Surrogate-model predictions

Task: estimate the surrogate r²SCAN+rVV10 result for the tetragonal Nb$_{5}$Te$_{4}$(100)/ferroelectric orthorhombic HfO$_{2}$(100) interface (remark: this method failed a lab check: work of separation).
Answer: W$_{sep}$ 0.61 J/m2

Q: What does surrogate r²SCAN+rVV10 give for P42/mnm TaO2(110) on Pnma CaH2(001) (remark: this method failed a lab check: work of separation)?
A: The W$_{sep}$ is 1.09 J/m2.

Task: estimate the surrogate r²SCAN+rVV10 result for WC-terminated W$_{2}$C(110) covered by Ru(0001) (remark: this method has passed no lab check, and failed one on pairs that react).
Answer: W$_{sep}$ 4.85 J/m2

Task: estimate the surrogate r²SCAN+rVV10 result for the hexagonal TiB$_{2}$(10$\bar{1}$1)/hexagonal Mo$_{2}$GaC(0001) interface.
Answer: W$_{sep}$ 4.95 J/m2

Task: estimate the surrogate r²SCAN+rVV10 result for the tetragonal Sn(110)/tetragonal Ba$_{2}$Nb$_{5}$O$_{9}$(001) interface.
Answer: W$_{sep}$ 1.05 J/m2

Q: What does surrogate r²SCAN+rVV10 give for the tetragonal AgAlS$_{2}$(101)/tetragonal GeO$_{2}$(100) interface?
A: The W$_{sep}$ is 0.47 J/m2.

Task: estimate the surrogate r²SCAN+rVV10 result for the B2 VTc(110)/rhombohedral PdCoO$_{2}$(01$\bar{1}$2) interface.
Answer: W$_{sep}$ 3.57 J/m2

Task: estimate the surrogate r²SCAN+rVV10 result for I4/mmm MoSi2(001) on P42/mnm MgF2(100) (remark: this method failed a lab check: work of separation).
Answer: W$_{sep}$ 0.47 J/m2

Q: What does surrogate r²SCAN+rVV10 give for the hexagonal NbSe$_{2}$(0001)/tetragonal Ni$_{3}$P(110) interface?
A: The W$_{sep}$ is 1.38 J/m2.

Task: estimate the surrogate r²SCAN+rVV10 result for F-43m ZnSe(110) on I-42d CuAlSe2(101).
Answer: W$_{sep}$ 0.36 J/m2

Task: estimate the surrogate r²SCAN+rVV10 result for P213 CoSi(100) on Pm-3m VTc(100).
Answer: W$_{sep}$ 5.14 J/m2

Q: What does surrogate r²SCAN+rVV10 give for Ti-terminated Ti$_{2}$AlC(0001) covered by CuPd(110) (remark: this method has passed no lab check, and failed one on pairs that react)?
A: The W$_{sep}$ is 4.83 J/m2.

Task: estimate the surrogate r²SCAN+rVV10 result for IrO$_{2}$(110) covered by Ti(0001) (remark: this method has passed no lab check, and failed one on pairs that react).
Answer: W$_{sep}$ 6.88 J/m2

Task: estimate the surrogate r²SCAN+rVV10 result for P63mc PbI2(0001) [4H polytype] on P63/mmc GaS(0001).
Answer: W$_{sep}$ 0.15 J/m2

Task: estimate the surrogate r²SCAN+rVV10 result for Ti(0001) on VSi2(11−21) (C40 structure) (remark: this method has passed no lab check, and failed one on pairs that react).
Answer: W$_{sep}$ 4.54 J/m2

Q: What does surrogate r²SCAN+rVV10 give for the cubic HfN(100)/tetragonal HfSiS(001) interface?
A: The W$_{sep}$ is 1.42 J/m2.

Task: estimate the surrogate r²SCAN+rVV10 result for the rhombohedral B$_{13}$C$_{2}$(0001)/rhombohedral Bi$_{3}$Se$_{4}$(0001) interface.
Answer: W$_{sep}$ 1.98 J/m2

Q: What does surrogate r²SCAN+rVV10 give for the hexagonal LaSeF(10$\bar{1}$2)/cubic PbS(100) interface?
A: The W$_{sep}$ is 0.79 J/m2.

Task: estimate the surrogate r²SCAN+rVV10 result for the hexagonal GaN(10$\bar{1}$0)/monoclinic ZnSiO$_{3}$(100) interface.
Answer: W$_{sep}$ 2.19 J/m2

Q: What does surrogate r²SCAN+rVV10 give for the cubic LuPd(100)/cubic ScSe(100) interface?
A: The W$_{sep}$ is 1.46 J/m2.

Task: estimate the surrogate r²SCAN+rVV10 result for I4/mmm TiAl3(001) on Pnnm FeSe2(101) (remark: this method failed a lab check: work of separation).
Answer: W$_{sep}$ 2.33 J/m2

Task: estimate the surrogate r²SCAN+rVV10 result for Fm-3m Pt(100) on I-42m Ag2ZnSnS4(001) (remark: this method failed a lab check: work of separation).
Answer: W$_{sep}$ 1.61 J/m2

Task: estimate the surrogate r²SCAN+rVV10 result for the cubic ScAl$_{3}$(100)/delafossite PtCoO$_{2}$(0001) interface.
Answer: W$_{sep}$ 6.49 J/m2

Q: What does surrogate r²SCAN+rVV10 give for the cubic PbS(100)/orthorhombic BiF$_{3}$(100) interface?
A: The W$_{sep}$ is 0.5 J/m2.

Task: estimate the surrogate r²SCAN+rVV10 result for the hexagonal YGa$_{2}$(11$\bar{2}$0)/fcc Ag(110) interface.
Answer: W$_{sep}$ 1.99 J/m2

Task: estimate the surrogate r²SCAN+rVV10 result for the cubic Mo$_{3}$Ge(100)/cubic TiIr$_{3}$(100) interface.
Answer: W$_{sep}$ 4.7 J/m2

Task: estimate the surrogate r²SCAN+rVV10 result for P-3m1 Ag2F(10-10) on Pm-3n V3Ge(100).
Answer: W$_{sep}$ 2.86 J/m2

Q: What does surrogate r²SCAN+rVV10 give for the hexagonal PtSn(10$\bar{1}$1)/cubic Ti$_{2}$C(100) interface?
A: The W$_{sep}$ is 3.16 J/m2.

Task: estimate the surrogate r²SCAN+rVV10 result for the rhombohedral Zr$_{3}$O(10$\bar{1}$1)/D0a TaNi$_{3}$(010) interface.
Answer: W$_{sep}$ 4.48 J/m2

Task: estimate the surrogate r²SCAN+rVV10 result for the hcp Er(0001)/hexagonal ZrNi$_{3}$(10$\bar{1}$1) interface.
Answer: W$_{sep}$ 4.15 J/m2

Task: estimate the surrogate r²SCAN+rVV10 result for P6422 TaSi2(0001) on P4/nmm NdSF(001) (remark: this method failed a lab check: work of separation).
Answer: W$_{sep}$ 1.45 J/m2

Task: estimate the surrogate r²SCAN+rVV10 result for a RbLaS2 (10-11) [R-3m]/AlF3 (11-20) [R-3c] junction.
Answer: W$_{sep}$ 0.93 J/m2